ML-r²SCAN+rVV10 gives Bi3S3SiY8 (R-3m) a ρλ product along the least favorable axis of 42.8 ×10⁻¹⁶ Ω m². ML-r2SCAN meta-GGA gives Al2Cr3Ni2Rh20Sb3 (Cm) a ρλ product along the least favorable axis of 29.8 ×10⁻¹⁶ Ω m². ML-r2SCAN meta-GGA predicts that AgSr3 (P4/mmm) has a ρλ product along the least favorable axis of 22.2 ×10⁻¹⁶ Ω m². ML-r2SCAN meta-GGA predicts that Ba2Pd4ZnGe3 (P-4m2) has a ρλ product along the least favorable axis of 29.8 ×10⁻¹⁶ Ω m².